Surrogate-model predictions

According to surrogate HSE06, substitutional Cu on the Ga sublattice next to Mg substituting for Ga in β-Ga2O3 has a binding energy (positive if they attract) (Cu_Ga(0) + Mg_Ga(-1) → Cu_Ga–Mg_Ga(-1)) of 0.12 eV.
At the ML-estimated HSE06 level, the Ga_Si-Zr_Si complex in orthorhombic Si2N2O shows a charge-conserving binding energy for Ga_Si(0) + Zr_Si(0) → Ga_Si–Zr_Si(0) of 0.23 eV.
At the ML-predicted HSE06 level, a complex of Hf replacing a Sr atom and Sn on the Ti site in tetragonal SrTiO3 shows a binding energy with pair and constituents neutral of -0.05 eV.
At the surrogate HSE06 level, a nearest-neighbor pair of As at a Te site and an Al_Cd substitution in zinc-blende CdTe (F-43m) shows an energy lowering upon pairing, Al_Cd(+1) + As_Te(-1) → Al_Cd–As_Te(0) of 0.59 eV.
According to ML-estimated HSE06, the Be_Si-Sr_Si pair in alpha-quartz SiO2 (P3221) has a fixed-charge binding energy (q = -3) of -0.21 eV.
According to surrogate HSE06, the 1NN complex of Li occupying one Al site with a single B atom replacing Al in α-Al2O3 has a neutral complex dissociation energy of 1.11 eV.
According to ML-predicted HSE06, a complex of Ag on the Si sublattice and a single Cr interstitial at nearest-neighbour separation in diamond cubic Si (Fd-3m) has a binding energy (attraction positive) for Ag_Si(-2) + Cr_i(+1) → Ag_Si–Cr_i(-1) of 1.64 eV.
According to estimated HSE06, Br at a Si site paired with a F interstitial in 4H-SiC has a pair binding energy at total charge +1 of 1.89 eV.
At the surrogate HSE06 level, the nearest-neighbour pair of Na occupying one Si site and a single As atom replacing Si in hafnon, HfSiO4 shows a fixed-charge binding energy (q = +2) of 0.08 eV.
According to ML-predicted HSE06, the first-neighbour pair formed by an interstitial C atom and one H atom in an interstitial position in bixbyite In2O3 has a charge-neutral pair binding energy of 0.94 eV.
At the surrogate HSE06 level, Cl replacing an O atom next to Si at a Zn site in wurtzite ZnO shows a complex binding energy with E_F at the conduction band's bottom of -1.72 eV.
At the estimated HSE06 level, C substituting for O adjacent to Zn on the Sn sublattice in rutile SnO2 shows a fixed-charge binding energy (q = 0) of 2.81 eV.
According to ML-HSE06, Nb at a site normally held by Hf directly beside a single F atom replacing O in ferroelectric orthorhombic HfO2 has an association energy for F_O(+1) + Nb_Hf(-1) → F_O–Nb_Hf(0) of 0.27 eV.
According to surrogate HSE06, the first-neighbour pair formed by substitutional Li on the Ge site and Mo at a site normally held by Ge in germanium has a binding energy with the Fermi level at mid-gap of 1.86 eV.
At the estimated HSE06 level, a complex of a P_O substitution and a H_i interstitial in cubic Y2O3 shows a neutral complex dissociation energy of 3.96 eV.
According to ML-predicted HSE06, the Y_Al-Mn_i pair in wurtzite AlN (P63mc) has a fixed-charge binding energy for Y_Al(0) + Mn_i(-1) → Y_Al–Mn_i(-1) of 0.59 eV.
At the estimated HSE06 level, the S_Se-Sc_W pair in 2H-WSe2 (P63/mmc) shows a binding energy (positive if they attract) (S_Se(0) + Sc_W(-1) → S_Se–Sc_W(-1)) of 0.23 eV.
At the estimated HSE06 level, one Cu atom in an interstitial position as a nearest neighbour of the H interstitial in α-SnO (P4/nmm) shows a binding energy (positive if they attract) (between neutral defects) of -0.04 eV.
At the estimated HSE06 level, Ca on the La site next to Zn substituting for La in hexagonal La2O3 shows a charge-conserving binding energy for Ca_La(-1) + Zn_La(+1) → Ca_La–Zn_La(0) of 0.53 eV.
According to ML-HSE06, substitutional Be on the Zr site and the F_i defect on neighbouring sites in HfZrO4 (Pc) (an ordered alloy) has an energy released by the reaction Be_Zr(-2) + F_i(-1) → Be_Zr–F_i(-3) of 0.23 eV.
According to ML-HSE06, Si on O's site next to interstitial H in monoclinic ZrO2 has a reaction energy gain for Si_O(+6) + H_i(+1) → Si_O–H_i(+7) of -0.55 eV.
At the ML-predicted HSE06 level, La on the Ga sublattice in the first coordination shell of W on the Ga sublattice in In0.5Ga0.5As, with In and Ga in alternate (001) planes (the real alloy is mostly random) shows a Fermi-level-dependent binding energy at the valence band's top of 0.04 eV.
According to ML-estimated HSE06, a cobalt atom at an interstitial site paired with a chromium interstitial in zinc-blende BAs has a fixed-charge binding energy for Co_i(+1) + Cr_i(+1) → Co_i–Cr_i(+2) of -0.13 eV.
According to ML-predicted HSE06, interstitial H next to interstitial Na in zircon, ZrSiO4 has a charge-conserving binding energy for H_i(-1) + Na_i(-1) → H_i–Na_i(-2) of 0.07 eV.
At the surrogate HSE06 level, W on the Ga site beside O in place of one Sb atom in zinc-blende GaSb (F-43m) shows a binding energy (Fermi level at the conduction band's bottom) of 0.83 eV.
According to estimated HSE06, one Mn atom in an interstitial position paired with one H atom in an interstitial position at nearest-neighbour distance in wurtzite GaN has a fixed-charge binding energy (q = +4) of -1.1 eV.
At the ML-predicted HSE06 level, the Be_Si substitutional defect adjacent to Al substituting for Si in β-Si3N4 shows a neutral binding energy of 0.6 eV.
At the ML-predicted HSE06 level, Cl occupying one As site paired with one Sn atom in place of a host Ga atom at nearest-neighbour distance in zinc-blende GaAs shows a binding energy (positive if they attract) (Fermi level at mid-gap) of -0.06 eV.
At the estimated HSE06 level, the first-neighbour pair formed by the O_i defect and a single F interstitial in ZB InP shows an energy gain upon F_i(-1) + O_i(0) → F_i–O_i(-1) of 0.39 eV.
At the surrogate HSE06 level, the Ga_Zn-H_i pair in zinc-blende ZnS shows a neutral complex dissociation energy of 2.56 eV.
According to estimated HSE06, a complex of silicon at a carbon site and a Cr_i interstitial in cubic diamond (C) has a binding energy for all-neutral constituents of 0.79 eV.
At the estimated HSE06 level, a complex of substitutional Fe on the B sublattice and Lu on the B site in cubic BN shows a binding energy associated with Fe_B(+1) + Lu_B(0) → Fe_B–Lu_B(+1) of 0.73 eV.